Machine-learning estimates for known or invented materials (not simulated directly)

La3Y3Pt4Rh2 [P4/mmm] / ML-DFT (r2SCAN) / Drude plasma energy ħΩ_p: 4.6 eV
C18H20O4 [P-1], Ni incorporated on the C sublattice (NiC), at the defect's most favorable μ limit / ML-r²SCAN with HSE06 band edges (remark: further charges may be stable) / formation energy (EF = Eg/2): 2.5 eV
amorphous Si84Y16 oxynitride with 35% N / an ML model of a learned potential / ρ_mass: 3.1 g/cm^3
CsPO2NH [R-3] / ML-DFT (r2SCAN) / bulk elastic modulus: 26 GPa